Estimates, from a fitted model

# ML-estimated heat of formation [eV atom⁻¹]; ML-estimated bulk modulus [GPa]; ML-estimated volume per atom [Å³ per atom]
CsAuCl4 is -1.09 12.1 31.0
TiGe is -0.68 135 16.14
K7Mn2H11 is -0.25 18.1 18.70
ZrMg is -0.04 63 22.7
Rb2AgLaCl6 is -2.14 23.1 31.3
Na7Ga2H13 is -0.20 20.2 12.75
PrFeS3 is -1.51 77 19.94
Pb0.8Ba0.2O1.968 is -1.26 107 14.63
KH8S4F is -0.55 10.4 15.07
La2O2Si2 is -2.39 88 19.82
Sr3Ga5 is -0.46 44.2 26.4
Y0.5Yb0.5H1.88 is -0.74 65 11.86
SrAlSiO4F is -3.55 121 11.49
Cs2KTmBr6 [Fm-3m] is -2.19 15.1 38.7
Mg(GaH4)2 is 0.00 11.8 13.66
CeGeO4 (cerium(IV) germanate) is -2.84 171 12.67
Na9Li6MgSc3Cl26 is -2.19 23.4 22.4
BiSBr0.71Cl0.29 is -0.62 28.4 26.2
Rb3AlH6 is -0.31 16.8 18.32
Gd3SnCl11 is -2.28 34.7 25.6
AlTe (aluminium monotelluride) is -0.52 27.9 29.4
Sr5Mg41 is -0.05 32.8 26.3
Zn7H12Br2 is -0.20 23.8 13.24
Sr3Si4 is -0.47 49.2 26.4